Estimated by a model fitted to DFT

## P21/m Nb2Se3(10-1) on Cmcm NaAlF4(010)
ML-estimated r2SCAN+rVV10 results
remark: this method failed a lab check: work of separation
interfacial work of separation: 0.26 J/m^2

## monoclinic Pd5B2 (100)/trigonal BaSb2O6 (10-11)
ML-estimated r2SCAN+rVV10 results
remark: this method failed a lab check: work of separation
interfacial work of separation: 1.2 J/m^2

## Pm-3m HoTl(100) on I-42m Cu2WS4(001)
ML-estimated r2SCAN+rVV10 results
remark: this method failed a lab check: work of separation
interfacial work of separation: 2.17 J/m^2

## cubic ThTe (110)/cubic V3Sb (110)
ML-estimated r2SCAN+rVV10 results
interfacial work of separation: 3.1 J/m^2

## orthorhombic Si2N2O (010)/rhombohedral TlBiTe2 (10-14)
ML-estimated r2SCAN+rVV10 results
interfacial work of separation: 1.21 J/m^2

## orthorhombic MoP2 (010)/trigonal Ti6O (10-10)
ML-estimated r2SCAN+rVV10 results
interfacial work of separation: 5.01 J/m^2

## TaN (10-10) [P-62m]/cubic LiAlGe (110)
ML-estimated r2SCAN+rVV10 results
remark: this method failed a lab check: work of separation
interfacial work of separation: 2.29 J/m^2

## cubic BaSe (100)/cubic PbS (100)
ML-estimated r2SCAN+rVV10 results
interfacial work of separation: 0.45 J/m^2